Values estimated by a neural network for materials that may not exist (not first-principles results):

When TaIn3Fe9Bi3S7 [R-3m, rhombohedral] is calculated with ML-r²SCAN, the real relative permittivity (n² − k²) at 633 nm is 4.2.

When BiAsCl3F3 [Pnma, orthorhombic] is calculated with ML-r2SCAN+rVV10 and r2SCAN, the highest polar longitudinal optical phonon frequency is 589 1/cm.

We ran ML-r2SCAN+rVV10 on BaAu2Sb2 [P4/nmm, tetragonal] and found that its absorptive part ε2 of the interband dielectric function averaged from 800 to 2500 nm is 20.6.

We ran ML-r²SCAN on SrLu2O4 [P21/c, monoclinic] and found that its F_vib(200 K) is 38.4 meV atom⁻¹.

When AgMg [Pmmn, orthorhombic] is calculated with ML-r²SCAN, the interband part of Im ε(ω) at a photon energy of 3 eV is 5.88.

When MgTiGa6Ni4Ir8 [I4/mmm, tetragonal] is calculated with ML-r²SCAN, the shear wave velocity is 2.58 km s⁻¹.

We ran ML-r2SCAN+rVV10 on amorphous silicon zirconium oxynitride (Si0.97Zr0.03O1.15N0.567) (remark: a learned potential made the glass) and found that its average number of nearest neighbors per cation is 4.03.

We ran ML-r2SCAN+U on CaMn4O8 [C2/m, monoclinic] and found that its energy difference from the first conduction band to the next with the same spin is 0.29 eV.

We ran ML-r2SCAN shifted to the HSE06 gap on Cd3AlN3 [Cmcm, orthorhombic] and found that its nc(589 nm) is 2.90.

When Ca8SnGe2 [C2/m, monoclinic] is calculated with ML-r²SCAN, the R at λ = 550 nm is 46.0 %.

When BaRhZnIn [R3m, rhombohedral] is calculated with ML-r²SCAN, the interband part of Im ε(ω) at a photon energy of 3 eV is 6.61.

When C10H10O2 [P-1] is calculated with ML-r2SCAN shifted to the HSE06 gap, the birefringence at 589 nm is 0.46.